Surrogate-model predictions

Within ML-estimated HSE06 hybrid DFT, a vacancy–P defect pair ($\mathrm{V_{Hf}}$–$\mathrm{P_{O}}$) in baddeleyite-type hafnium dioxide (remark: shallow levels aren't counted) is found to have a transition level above valence band (+1/-1) of 2.93 eV.